Rough figures, taken from calculations and perturbed at random

approximate HSE06 gives the B_Si-V_Si pair in the -2 charge state in SiC in P63mc (4H, unpaired electrons: 3) a rate-limiting migration barrier (within the (0 0 1) plane) of 3.25 eV.